1. Ti4TaIn3 (space group No. 139): ML-DFT (r2SCAN) elastic constant (C44) 88.3 GPa
2. MgMnAs4Se8 (space group No. 36): ML-r2SCAN+rVV10 elastic constant (C44) 11.7 GPa
3. Mn2V2TeP4O15 (space group No. 7): ML-r2SCAN+U elastic constant (C44) 44.6 GPa
4. Y5Co2 (space group C2/c): ML-DFT (r2SCAN) elastic constant (C44) 22.1 GPa
5. Lu7AlO12 (space group C2/c): ML-DFT (r2SCAN) elastic constant (C44) 82.7 GPa
6. Sc3Ti2Ag3Ir3Pt5 (space group Pmmn): ML-DFT (r2SCAN) elastic constant (C44) 75.3 GPa
7. Ba4Mg8Zn6Pt3C3 (space group No. 123): ML-DFT (r2SCAN) elastic constant (C44) 24.6 GPa
8. Sr5ZnGa2 (space group I4/mcm): ML-DFT (r2SCAN) elastic constant (C44) 15.3 GPa